Estimated by a model fitted to DFT

Within ML-HSE, a pair made of F in an interstitial position and P at the O position in monoclinic HfO₂ is found to have a binding energy of the complex (Fermi energy at mid-gap, positive = bound) of 0.99 eV. Within ML-predicted HSE, Ca on Al's site next to Li on Al's site in alpha-Al2O3 [R-3c] (remark: shallow levels aren't counted) is found to have a (-1/-2) charge transition level above the VBM of 2 eV. Sr migration by the interstitial mechanism in LaAlO3 [R-3c] (rhombohedral, charge +2) was studied in surrogate HSE, where its migration barrier equals 1.63 eV. Migration of the Nb interstitial in GaAs (q=+1) was studied in ML-HSE, where its migration barrier equals 1.52 eV.